Surrogate-model predictions

compound & functional & remark & work of separation per unit area [J/m^2] \\
\hline
Ti3Al (10-10)/ZrIr3 (111) & ML-estimated r2SCAN+rVV10 & - & 5.41 \\
Pm-3m NbO(100) on I4/mmm Ca4Sb2O(001) & ML-estimated r2SCAN+rVV10 & this method failed a lab check: work of separation & 1.15 \\